# Learned estimates of DFT results for known or invented materials (not first-principles results)

[ML-r²SCAN] Nb4C3N (P6_3/mmc): estimated E_gap = 0.00 eV
[ML-r²SCAN+rVV10] 2L-InOI (remark: this method failed a lab check): work of separation W_sep = 0.227 J m-2
[ML-r²SCAN+rVV10] KNaSr2Ge6Sn6 (P4mm): shear modulus = 18.9 GPa
[ML-r²SCAN] Ca2ZnAu (Cmcm): shear modulus = 17.0 GPa
[ML-r²SCAN+rVV10 with HSE06 band edges] Ba2CaWO6(001) covered by Sr2Nb2O7(010), coincidence cell 2: valence-band edge of the film above that of the substrate = -0.99 eV
[ML-r²SCAN+rVV10] Eu4OBr6 (P6_3mc), T = 300 K: isotope-pure lattice thermal conductivity (LTC) = 0.64 W/(m·K)
[ML-r²SCAN] HfTaWSb(110) (Cmcm): work function Φ = 4.18 eV
[ML-r²SCAN+rVV10] Sr2Si (distrontium silicide) (Pnma), (001) surface: VBM depth below vacuum = 2.45 eV